Machine-learning estimates, not calculations

cubic Pt (100) with an orthorhombic Pd$_{7}$Se$_{4}$ (010) overlayer; ML-estimated r²SCAN+rVV10; work of separation 2.76 J/m²
C2/c Pd5B2(100) on Pnma SnS(100); ML-estimated r²SCAN+rVV10 (remark: this method failed a lab check: work of separation); work of separation 1.57 J/m²
Ga(010) on YOF(0001) (rhombohedral oxyfluoride structure); ML-estimated r²SCAN+rVV10 (remark: this method failed a lab check: a work of adhesion's change between two substrates); work of separation 0.28 J/m²
cubic KMgF$_{3}$ (100) with a hexagonal Dy (10$\bar{1}$0) overlayer; ML-estimated r²SCAN+rVV10 (remark: this method failed a lab check: work of separation); work of separation 0.88 J/m²
rhombohedral KNdS$_{2}$ (0001) with a hexagonal Tm (0001) overlayer; ML-estimated r²SCAN+rVV10 (remark: this method failed a lab check: work of separation); work of separation 0.38 J/m²
orthorhombic PdGe (101) with a tetragonal CuAu (001) overlayer; ML-estimated r²SCAN+rVV10; work of separation 2.99 J/m²
cubic LaPt$_{2}$ (111) with a tetragonal NbRu (101) overlayer; ML-estimated r²SCAN+rVV10; work of separation 3.22 J/m²
tetragonal LiOH (001) with a trigonal BaMg$_{2}$Sb$_{2}$ (0001) overlayer; ML-estimated r²SCAN+rVV10; work of separation 0.53 J/m²